formula & symmetry & case & functional & remark & ionization potential (IP) [eV] \\
\hline
monoclinic Ni$_3$CoAl$_{15}$S$_2$O$_{35}$ (100) surface & #13 & from the bulk band edges & ML-r2SCAN+U & - & 7.4 \\
orthorhombic CrCd$_2$NaF$_8$ (010) surface & #65 & from the bulk band edges & ML-hybrid DFT (HSE06) & - & 8.5 \\
triclinic NiLiSrGeBO$_6$ (001) surface & #2 & from the bulk band edges & ML-DFT (r2SCAN) & - & 4.4 \\
triclinic PrK$_2$SbS$_4$ (01$\bar{1}$) surface & #2 & from the bulk band edges & ML-hybrid DFT (HSE06) & 4f levels left out & 4.7 \\
RuCrO₃ & P4mm, No. 99 & (100) slab, from the bulk band edges & ML-hybrid DFT (HSE06) & - & 5.3 \\
Zn5InGaO8 & P21/m & (100) surface, from the bulk band edges & ML-DFT (r2SCAN) & - & 6.2 \\
monoclinic CaBa$_2$SbP (101) surface & #11 & from the bulk band edges & ML-hybrid DFT (HSE06) & - & 3.0 \\
rhombohedral SrMgC$_2$O$_6$ (0001) surface & #166 & from the bulk band edges & ML-hybrid DFT (HSE06) & - & 5.4 \\